Estimates for ideal, clean interfaces

Within ML-estimated r2SCAN+rVV10, an YIr₂(110)/Cu₃VS₄(110) junction (remark: this method failed a lab check: work of separation) is found to have a work of separation of 2.57 J/m².
Within ML-estimated r2SCAN+rVV10, an ε-GaSe(0001)/Cu₂CdSiS₄(010) junction is found to have a work of separation of 0.28 J/m².
P-3m1 Zr5Te6(10-10) on P6/mmm ZrB2(0001) was studied in ML-estimated r2SCAN+rVV10, where its work of separation equals 2.53 J/m².
In(101) on top of MoN-terminated δ-MoN-structured MoN(112̄0) was studied in ML-estimated r2SCAN+rVV10 (remark: this method has passed no lab check, and failed one on pairs that react), where its work of separation equals 2.03 J/m².
I41md TaP(103) on Fm-3m CoSi2(111) was studied in ML-estimated r2SCAN+rVV10, where its work of separation equals 2.2 J/m².
Ba(110) on top of ZrO₂(101) (tetragonal zirconia type) was studied in ML-estimated r2SCAN+rVV10 (remark: this method failed a lab check: a work of adhesion's change between two substrates), where its work of separation equals 0.96 J/m².
Pd(001) on top of anti-CdI2-structured Nb₂C(011̄1) was studied in ML-estimated r2SCAN+rVV10 (remark: this method has passed no lab check, and failed one on pairs that react), where its work of separation equals 4.17 J/m².
RuAl(110) on top of C40-structured VSi₂(0001) was studied in ML-estimated r2SCAN+rVV10 (remark: this method has passed no lab check, and failed one on pairs that react), where its work of separation equals 4.53 J/m².
a HoHg(100)/ZrSi₂(010) junction was studied in ML-estimated r2SCAN+rVV10, where its work of separation equals 3.69 J/m².
Within ML-estimated r2SCAN+rVV10, a Cu(110)/trigonal GeO₂(011̄1) junction (remark: this method failed a lab check: work of separation) is found to have a work of separation of 2.24 J/m².
a Nb₄O₅(201)/Yb(111) junction was studied in ML-estimated r2SCAN+rVV10, where its work of separation equals 1.88 J/m².
Within ML-estimated r2SCAN+rVV10, P63/mmc Mg(10-11) on Pnnm PtGe2(010) is found to have a work of separation of 1.9 J/m².
Within ML-estimated r2SCAN+rVV10, a Co₂Si(001)/MnO₂(110) junction (remark: this method failed a lab check: work of separation) is found to have a work of separation of 2.2 J/m².
Within ML-estimated r2SCAN+rVV10, Fd-3m PrPt2(110) on Fd-3m Ge(110) (remark: this method failed a lab check: work of separation) is found to have a work of separation of 2.62 J/m².
Within ML-estimated r2SCAN+rVV10, a ScRh₃(100)/hexagonal Co(101̄0) junction is found to have a work of separation of 3.97 J/m².
a TbAs(100)/MgB₂(101̄1) junction was studied in ML-estimated r2SCAN+rVV10, where its work of separation equals 1.27 J/m².
Within ML-estimated r2SCAN+rVV10, Mg(0001) on top of C-terminated tungsten carbide-structured WC(0001) (remark: this method has passed no lab check, and failed one on pairs that react) is found to have a work of separation of 4.39 J/m².
Within ML-estimated r2SCAN+rVV10, a Ta₃S₂(010)/TaO₂(101) junction is found to have a work of separation of 0.68 J/m².
Within ML-estimated r2SCAN+rVV10, a NiMnSb(111)/TaIr₃(111) junction is found to have a work of separation of 4.03 J/m².
Within ML-estimated r2SCAN+rVV10, a V₃Sn(110)/MgTe₂(100) junction (remark: this method failed a lab check: work of separation) is found to have a work of separation of 3.12 J/m².
a V(110)/MoSe₂(0001) junction was studied in ML-estimated r2SCAN+rVV10 (remark: this method failed a lab check: work of separation), where its work of separation equals 1.79 J/m².
a TaIr₃(111)/Cr₂AlC(0001) junction was studied in ML-estimated r2SCAN+rVV10, where its work of separation equals 6.37 J/m².
Within ML-estimated r2SCAN+rVV10, Ag(001) on top of Ta-terminated TaN(101̄1) (tungsten carbide type) (remark: this method has passed no lab check, and failed one on pairs that react) is found to have a work of separation of 2.82 J/m².
Within ML-estimated r2SCAN+rVV10, a LaMg₃(111)/SrMg₂Sb₂(0001) junction (remark: this method failed a lab check: work of separation) is found to have a work of separation of 1.24 J/m².
Within ML-estimated r2SCAN+rVV10, a Zr₅Si₃(101̄0)/Nb₃Si₂(110) junction is found to have a work of separation of 4.04 J/m².
Pm-3m AuZn(111) on Fm-3m Co2MnGa(110) was studied in ML-estimated r2SCAN+rVV10, where its work of separation equals 2.68 J/m².
a Re(101̄0)/Ti₆O(101̄0) junction was studied in ML-estimated r2SCAN+rVV10, where its work of separation equals 4.96 J/m².
Within ML-estimated r2SCAN+rVV10, Fd-3m Pd13Te3(111) on Pa-3 RuTe2(111) (remark: this method failed a lab check: work of separation) is found to have a work of separation of 2.55 J/m².
a NdPt₂(110)/Ge(100) junction was studied in ML-estimated r2SCAN+rVV10 (remark: this method failed a lab check: work of separation), where its work of separation equals 2.67 J/m².
an Y₂BiO₂(103)/Ag(100) junction was studied in ML-estimated r2SCAN+rVV10, where its work of separation equals 1.26 J/m².
Within ML-estimated r2SCAN+rVV10, Pnnm CuSe2(101) on Pm-3m RuAl(100) is found to have a work of separation of 4.05 J/m².
Within ML-estimated r2SCAN+rVV10, I4/mcm Ba3SiO5(112) on R-3m RbNdO2(0001) is found to have a work of separation of 0.81 J/m².